# Values estimated by a neural network for real and hypothetical materials (not calculations)

formula	symmetry	functional	direct absorption onset at α = 1 μm⁻¹ [eV]
CsLa2Ag3Te5	No. 63	ML-r2SCAN+rVV10 shifted to the HSE06 gap	2.08